Machine-learning estimates, not calculations

crystal, method, remark, work of separation [J m-2]
P63/mmc Co(10-11) on P4/mmm TaRu(101), ML-r2SCAN+rVV10, -, 4.92
orthorhombic NiB(010) on trigonal Li2CeP2(0001), ML-r2SCAN+rVV10, this method failed a lab check: work of separation, 1.14
monoclinic Ni3Sn4(100) on hexagonal Co(10-11), ML-r2SCAN+rVV10, -, 3.08
tetragonal CuInTe2(001) on cubic LiAlSi(100), ML-r2SCAN+rVV10, -, 2.03
rhombohedral InSe(0001) on SiO2(110) [I-42d], ML-r2SCAN+rVV10, -, 0.59
4H-structured SiC(10−10)–Be(0001) interface, ML-r2SCAN+rVV10, this method failed its lab check, 2.69
R-3m Ti8C5(0001) on Pm-3m PrB6(111), ML-r2SCAN+rVV10, -, 4.05
trigonal BaSb2O6(11-20) on orthorhombic PtF4(010), ML-r2SCAN+rVV10, -, 1.27